# Approximate values from a learned model for known or invented materials (not simulated directly)

[ML-r2SCAN meta-GGA] Pd5Co4 (space group Immm): log-log slope of magnetic moment versus volume = 0.25